# A fitted model's guesses for known or invented materials (not first-principles results)

Calculations on Li<sub>4</sub>N<sub>3</sub>V (Ibca) with ML-r2SCAN yield a hole mass of 1.6 m₀.

With ML-r2SCAN+rVV10 with HSE06 band edges, we obtain for a Ti<sub>2</sub>O(10-10) (P-3m1) contact to SrAl<sub>4</sub>O<sub>7</sub>(100) (C2/c) (remark: this method failed a lab check) an electron Schottky barrier of 0.7 eV.

Calculations on C<sub>6</sub>H<sub>10</sub>NdN<sub>3</sub>O<sub>11</sub>P<sub>2</sub> (C2/c) with ML-r2SCAN+rVV10 yield a formation energy per atom of -1.2 eV/atom.

Calculations on a-AlMgBaON (34.2 at.% Al, 5.2 at.% Mg, 3.9 at.% Ba, 49.3 at.% O and 7.4 at.% N) with ML-r2SCAN+rVV10 (remark: a learned potential made the glass) yield a mass density (ρ) of 3.4 g cm⁻³.

Calculations on K2SeO4 (P-421c) with ML-r2SCAN yield a low-frequency dielectric constant of 6.3.

Calculations on a Sn<sub>In</sub> center in ordered In<sub>1.5</sub>Al<sub>0.5</sub>O<sub>3</sub> (R-3) with ML-r2SCAN with HSE06 band edges (remark: further charges may be stable) yield a charge-state transition level (0/-) referenced to the VBM of 3.6 eV.

With ML-HSE06+D3, we obtain for bismuth tantalate (BiTaO<sub>4</sub>) (Pnna) a formation energy per atom of -2.3 eV/atom.

Calculations on Sn as a dilute alloying solute in vanadium (V) (Pm-3n) with ML-r2SCAN yield an E<sub>sol</sub> relative to the pure solute element of -0.4 eV.

With ML-r2SCAN, we obtain for Gd in contact with InAlAs<sub>2</sub>(001) a γ<sub>int</sub> of -3.1 J m⁻².

Calculations on amorphous Ni-P-Ga alloy (15 at.% P and 6 at.% Ga, balance Ni) with ML-r2SCAN (remark: a learned potential made the glass; the modulus is about 15% above a fully relaxed glass's) yield a modulus of elasticity of 117 GPa.

With ML-r2SCAN, we obtain for Pr<sub>3</sub>S<sub>3</sub>Sb (R3c) a G of 38 GPa.

With ML-r2SCAN+rVV10 with HSE06 band edges, we obtain for a V<sub>O</sub> center in Cr<sub>2</sub>O<sub>21</sub>S<sub>6</sub> (P-1) (in the growth that favours it most) (remark: further charges may be stable) a defect formation energy at mid-gap of 0.5 eV.